Estimated by a model fitted to DFT

With ML-estimated r2SCAN+rVV10, we obtain for R-3m Y2C(0001)/P63mc ZnO(0001)B (remark: this method failed a lab check: work of separation) a work of separation of 3.43 J/m². With ML-estimated r2SCAN+rVV10, we obtain for Zr(0001) on CaTiO3(100) (orthorhombic perovskite structure) (remark: this method failed a lab check: a work of adhesion's change between two substrates) a work of separation of 2.37 J/m². Calculations on P63/mcm Sc5Si3(0001)/I4122 CdAs2(100) with ML-estimated r2SCAN+rVV10 (remark: this method failed a lab check: work of separation) yield a work of separation of 2.31 J/m². With ML-estimated r2SCAN+rVV10, we obtain for Fm-3m AgBr(100) on Pm-3m Ca3PN(100) a work of separation of 1.49 J/m². Calculations on Pca21 ZrO2(110)/Pnma ScAlO3(001) with ML-estimated r2SCAN+rVV10 yield a work of separation of 2.33 J/m². With ML-estimated r2SCAN+rVV10, we obtain for Fm-3m NdSb(100)/I41md NbAs(001) a work of separation of 2.36 J/m². With ML-estimated r2SCAN+rVV10, we obtain for P4132 Nb3Al2C(100)/Fm-3m BaTe(100) (remark: this method failed a lab check: work of separation) a work of separation of 1.42 J/m². Calculations on Fm-3m MgO(100)/R-3m SrCeN2(10-14) with ML-estimated r2SCAN+rVV10 yield a work of separation of 0.68 J/m². Calculations on R-3m Ba3V2O8(0001)/Pnna BiTaO4(010) with ML-estimated r2SCAN+rVV10 yield a work of separation of 0.71 J/m². With ML-estimated r2SCAN+rVV10, we obtain for P63/mmc Nb2AlC(10-10) on Fm-3m LiH(100) (remark: this method failed a lab check: work of separation) a work of separation of 0.78 J/m². With ML-estimated r2SCAN+rVV10, we obtain for P-3m1 Pr2O2Se(0001)/P63mc InN(0001)A a work of separation of 1.94 J/m². With ML-estimated r2SCAN+rVV10, we obtain for Cmcm Pd3Te2(021)/P63/mmc Ti(0001) a work of separation of 3.76 J/m². Calculations on Rh(001) on V-ended VB2(0001) (aluminium diboride structure) with ML-estimated r2SCAN+rVV10 (remark: this method has passed no lab check, and failed one on pairs that react) yield a work of separation of 6.68 J/m². With ML-estimated r2SCAN+rVV10, we obtain for P4/mcc TaTe4(100)/Fm-3m SrTe(100) (remark: this method failed a lab check: work of separation) a work of separation of 0.34 J/m². With ML-estimated r2SCAN+rVV10, we obtain for Fm-3m HoS(100)/R-3m CaCN2(01-12) (remark: this method failed a lab check: work of separation) a work of separation of 0.77 J/m². With ML-estimated r2SCAN+rVV10, we obtain for Fm-3m Cs2SnCl6(100)/Fm-3m KCl(100) a work of separation of 0.16 J/m². Calculations on Im-3m Na(111)/Fm-3m Li2Te(111) with ML-estimated r2SCAN+rVV10 (remark: this method failed a lab check: work of separation) yield a work of separation of 0.34 J/m². With ML-estimated r2SCAN+rVV10, we obtain for P63/mmc Na3Sb(0001) on I4122 CdAs2(100) a work of separation of 1.04 J/m². Calculations on Pm-3m AuZn(100)/P3121 IrGe4(10-11) with ML-estimated r2SCAN+rVV10 yield a work of separation of 2.08 J/m². Calculations on Cmmm Ta5B6(111) on Pm-3m BaSnO3(100) with ML-estimated r2SCAN+rVV10 (remark: this method failed a lab check: work of separation) yield a work of separation of 2.49 J/m². With ML-estimated r2SCAN+rVV10, we obtain for I4/mcm Fe2B(211)/P42/mnm MgF2(110) (remark: this method failed a lab check: work of separation) a work of separation of 0.86 J/m². With ML-estimated r2SCAN+rVV10, we obtain for Fm-3m PbS(100)/P21/c XeF3(11-1) a work of separation of 1.16 J/m². With ML-estimated r2SCAN+rVV10, we obtain for P63/mcm Ta5N6(0001)/P63/mmc Ta4AlC3(0001) a work of separation of 2.64 J/m². With ML-estimated r2SCAN+rVV10, we obtain for Pnma LaCrO3(100) on P21/m ZrSe3(001) a work of separation of 0.43 J/m².